Neural-network predictions

| formula | space group | theory | shear modulus [GPa] |
|---|---|---|---|
| Ti2IrSn | No. 123 | ML-r²SCAN | 69 |
| NiSc2S4 | No. 74 | ML-HSE | 40 |
| CaNi7As2 | No. 139 | ML-r²SCAN | 49 |
| HfTi2O6 | No. 2 | ML-r2SCAN+rVV10 | 74 |
| CaTiAl4 | No. 129 | ML-r²SCAN | 48 |
| Ta3IrPt3S12 | No. 156 | ML-r2SCAN+rVV10 | 26 |
| Ca4MgTe5 | No. 204 | ML-r2SCAN+U | 25 |
| Nb14S5 | No. 187 | ML-r²SCAN | 78 |